Learned estimates of DFT results

We ran ML-r²SCAN+U on Cu3PdBr8 (Aea2, no. 41) and found that its me* is 6.2 m_e.